| compound | space group | method | resistivity ρ at 300 K [μΩ·cm] |
|---|---|---|---|
| BaRh<sub>2</sub>Si<sub>2</sub> | P4/mmm | ML-PBEsol | 18.2 |
| YRhPt<sub>2</sub> | P4/mmm | ML-PBEsol | 13.0 |
| La<sub>4</sub>Y<sub>2</sub>B<sub>3</sub>Pd<sub>16</sub>Au<sub>8</sub> | Cm | ML-PBEsol with spin–orbit coupling | 34.8 |
| Mn<sub>2</sub>NiCuSb<sub>2</sub> | F-43m | ML-r2SCAN | 12.5 |
| Zr<sub>5</sub>TaAl<sub>2</sub>AgAu<sub>4</sub> | I-4m2 | ML-r2SCAN | 76 |
| CrGaAs<sub>2</sub> | P4/nmm | ML-PBEsol | 39.1 |
| Tm<sub>12</sub>Th<sub>2</sub>Ta<sub>3</sub>N<sub>16</sub> | Cmc2<sub>1</sub> | ML-r2SCAN | 50 |
| WRe<sub>3</sub>C<sub>2</sub> | P-3m1 | ML-r2SCAN | 18.6 |